A fitted model's guesses for known or invented materials (not calculations).

ML-r2SCAN run on TiNbSi2 (I41md) (remark: without LO-TO splitting) finished: highest optical phonon frequency at Γ = 431 cm-1